Properties predicted by machine learning for real and hypothetical materials (not first-principles results).

According to ML-r2SCAN+rVV10, glassy titanium lanthanum oxynitride (La/(Ti+La) = 0.12, N/(N+O) = 0.45) (remark: a learned potential made the glass) has a mass density ρm of 4.52 g/cm3.
At the ML-r2SCAN+rVV10 level, amorphous Hf68Si32 oxynitride with 48% N (remark: a learned potential made the glass) shows a mass density ρm of 7.93 g/cm3.
According to ML-r2SCAN+rVV10, glassy Si0.49Ge0.25Sr0.26O1.74 (remark: a learned potential made the glass) has a mass density ρm of 3.41 g/cm3.
According to ML-r2SCAN+rVV10, glassy Ta0.51Mg0.37Ga0.12O1.825 (remark: a learned potential made the glass) has a mass density ρm of 6.51 g/cm3.
At the ML-r2SCAN+rVV10 level, glassy Ge0.03As0.17Te0.2Se0.6 (remark: a learned potential made the glass) shows a mass density ρm of 4.68 g/cm3.
At the ML-DFT (r2SCAN) level, non-crystalline Co0.53Ni0.24Nb0.11Si0.12 (remark: a learned potential made the glass) shows a mass density ρm of 8.42 g/cm3.
At the ML-r2SCAN+rVV10 level, glassy Zn0.56Ge0.23W0.21O1.65 (remark: a learned potential made the glass) shows a mass density ρm of 5.60 g/cm3.
At the ML-r2SCAN+rVV10 level, amorphous B68Mg20Si12 oxide (remark: a learned potential made the glass) shows a mass density ρm of 2.17 g/cm3.
At the ML-r2SCAN+rVV10 level, amorphous Sb17Se71Te12 (remark: a learned potential made the glass) shows a mass density ρm of 4.91 g/cm3.
According to ML-DFT (r2SCAN), non-crystalline Ni0.78Ir0.14Sr0.04P0.04 (remark: a learned potential made the glass) has a mass density ρm of 10.67 g/cm3.
At the ML-r2SCAN+rVV10 level, amorphous La63Hf24Si13 oxide (remark: a learned potential made the glass) shows a mass density ρm of 6.58 g/cm3.
At the ML-r2SCAN+rVV10 level, amorphous Ta61Ga39 oxide (remark: a learned potential made the glass) shows a mass density ρm of 6.71 g/cm3.